Estimated by a model fitted to DFT

compound; space group; system; method; binding energy (attraction positive) for Na_Zr(-3) + Na_i(+1) → Na_Zr–Na_i(-2) [eV]
monoclinic ZrO2; P21/c; extra Na atom between lattice sites with Na substituting for Zr as its nearest neighbour; surrogate HSE06; 1.19